Estimated by a model fitted to DFT

hafnia [Pca2_1], La(Hf)–P(Hf) complex by ML-predicted HSE06 (remark: shallow levels aren't counted) → trap level Et − Ev (+2/+1) 0.55 eV
hexagonal germania, C(Ge)–Si(O) complex by ML-HSE06 → pairing energy for Fermi level in the middle of the gap (energy cost of separating the pair) 2.46 eV
wurtzite AlN [P63mc], Fe on Al's site next to interstitial Li by ML-estimated HSE06 (remark: shallow levels aren't counted) → trap level Et − Ev (+1/0) 2.45 eV
beta-gallium(III) oxide [C2/m], Be(Ga)–Cu(i) complex by surrogate HSE06 → pairing energy for (Be(Ga)–Cu(i))^{0} from Be(Ga)^{-1} + Cu(i)^{+1} (energy cost of separating the pair) 1.11 eV
zinc-blende gallium(III) arsenide, Ag(Ga)–Se(As) complex by estimated HSE06 → pairing energy for Fermi level in the middle of the gap (energy cost of separating the pair) 0.93 eV
hexagonal lanthana, B(La)–Zr(La) complex by ML-estimated HSE06 (remark: shallow levels aren't counted) → trap level Et − Ev (+1/−1) 4.56 eV
diamond cubic Si [Fd-3m], Sn on Si's site next to interstitial Mn by ML-predicted HSE06 → pairing energy for (Sn(Si)–Mn(i))^{0} from Sn(Si)^{0} + Mn(i)^{0} (energy cost of separating the pair) 0.1 eV
α-gallium(III) nitride, V(Ga)–Li(i) complex by ML-predicted HSE06 → pairing energy for (V(Ga)–Li(i))^{-1} from V(Ga)^{-2} + Li(i)^{+1} (energy cost of separating the pair) 2.62 eV
wurtzite ZnO [P63mc], Si on Zn's site next to interstitial K by ML-predicted HSE06 → pairing energy for Fermi level in the middle of the gap (energy cost of separating the pair) -1.01 eV
bromellite (beryllia), I(O)–P(Be) complex by surrogate HSE06 → pairing energy for Fermi level in the middle of the gap (energy cost of separating the pair) -0.12 eV
silicon carbide [P6_3mc], diffusion of Si-site Re via Si vacancies, 4H, q=-1 by ML-HSE06 → migration barrier 4.56 eV
MgO [Fm-3m], Te on O's site next to interstitial N by estimated HSE06 → pairing energy for (Te(O)–N(i))^{+3} from Te(O)^{+2} + N(i)^{+1} (energy cost of separating the pair) 0.87 eV
diamond-cubic Ge [Fd-3m], Si on Ge's site next to Sn on Ge's site by ML-estimated HSE06 → pairing energy for (Si(Ge)–Sn(Ge))^{0} from Si(Ge)^{0} + Sn(Ge)^{0} (energy cost of separating the pair) 0.01 eV
beta-Si3N4 [P63/m], Ta on Si's site next to interstitial H by surrogate HSE06 → pairing energy for (Ta(Si)–H(i))^{0} from Ta(Si)^{+1} + H(i)^{-1} (energy cost of separating the pair) 1.92 eV
hexagonal boron nitride, La(B)–Ta(B) complex by ML-predicted HSE06 (remark: shallow levels aren't counted) → trap level Et − Ev (+1/0) 3.26 eV
cubic indium(III) oxide, Al(In)–N(i) complex by ML-estimated HSE06 → pairing energy for (Al(In)–N(i))^{0} from Al(In)^{0} + N(i)^{0} (energy cost of separating the pair) 0.55 eV
zinc-blende ZnS [F-43m], As on Zn's site next to a vacancy of Zn by ML-HSE06 → pairing energy for (As(Zn)–V(Zn))^{-3} from As(Zn)^{-1} + V(Zn)^{-2} (energy cost of separating the pair) -0.69 eV
ordered Hf0.5Zr0.5O2 [Pc], Te(O)–Ti(Hf) complex, long-range-ordered alloy by ML-estimated HSE06 → pairing energy for (Te(O)–Ti(Hf))^{+6} from Te(O)^{+6} + Ti(Hf)^{0} (energy cost of separating the pair) 1.55 eV
alpha-Al2O3 [R-3c], C on Al's site next to interstitial Al by ML-HSE06 (remark: shallow levels aren't counted) → trap depth Ec − Et (+4/+2) 5.25 eV
cubic BAs [F-43m], In on B's site next to interstitial H by ML-predicted HSE06 → pairing energy for (In(B)–H(i))^{-1} from In(B)^{0} + H(i)^{-1} (energy cost of separating the pair) 0.18 eV
2H-molybdenum disulphide, Al(Mo)–Re(Mo) complex by ML-predicted HSE06 → pairing energy for Fermi level in the middle of the gap (energy cost of separating the pair) 0.9 eV
titania [P4_2/mnm], Sb(i) diffusion, rutile, q=-1 by estimated HSE06 → migration barrier 1.15 eV
monoclinic zirconium dioxide [P2_1/c], Hf(Zr)–Zn(Zr) complex by ML-predicted HSE06 (remark: shallow levels aren't counted) → trap level Et − Ev (+1/0) 0.54 eV
sphalerite zinc telluride, Be(i)–Cr(i) complex by surrogate HSE06 → pairing energy for Fermi level at the conduction band minimum (energy cost of separating the pair) 0.52 eV